ML-r2SCAN+rVV10 predicts that Ag2 Cl6 Cs1 Sb1 (R3) has a CBM effective mass of 1.3 m_0. ML-r2SCAN+rVV10 predicts that F1 I6 Nb3 (Cmce) has a CBM effective mass of 5 m_0. ML-r2SCAN+U predicts that Cs1 F4 Mo1 (P4/n) has a CBM effective mass of 1.8 m_0. ML-r2SCAN+U predicts that Np1 O6 Sr2 V1 (P2_1/c) has a CBM effective mass of 4 m_0. ML-r²SCAN predicts that phenacite-type LiZnAsO4 has a CBM effective mass of 0.5 m_0. ML-r2SCAN+rVV10 predicts that Al3 Ge1 Li1 Sb2 (C2) has a CBM effective mass of 0.4 m_0. ML-r2SCAN+U predicts that Mg2CuRh6O12 (Fd-3m) has a CBM effective mass of 6 m_0. ML-r²SCAN predicts that Ag2AlSbO4 (P1) has a CBM effective mass of 0.7 m_0. ML-r2SCAN+U+rVV10 predicts that Br2 Cs1 I2 O1 W1 (P-1) has a CBM effective mass of 4 m_0. ML-r²SCAN gives YN (P63mc) a CBM effective mass of 0.4 m_0. ML-r2SCAN+U gives Ge1 Mn1 O3 (R-3) a CBM effective mass of 0.3 m_0. ML-r²SCAN gives Ca3Cu2Cd2As4 (P-3m1) a CBM effective mass of 0.4 m_0. ML-r2SCAN+U predicts that Co2 F7 K1 Rb2 (Imm2) has a CBM effective mass of 20 m_0. ML-r2SCAN+rVV10 gives C12H10F3N3O (P-1) a CBM effective mass of 7 m_0. ML-r²SCAN predicts that Ca4 Ga2 O12 Pa1 Ta1 (P-1) has a CBM effective mass of 17 m_0. ML-r2SCAN+rVV10 predicts that Ba5 Mn2 S11 U1 Zr1 (P1) has a CBM effective mass of 7 m_0.